Learned estimates of DFT results for possibly hypothetical materials:

Sc<sub>3</sub>Ta<sub>8</sub>Si<sub>6</sub>Ni<sub>3</sub>B<sub>3</sub> (space group P4/mmm, tetragonal), B diffusing interstitially, path: the easiest / ML-r2SCAN on a learned potential's paths / E<sub>m</sub>: 1.20 eV
Ba<sub>2</sub>NiMoO<sub>6</sub> (space group Fm-3m, cubic), Ba vacancy migration, ion charge: 2, path: the easiest / ML-HSE06 on a learned potential's paths / E<sub>m</sub>: 4.16 eV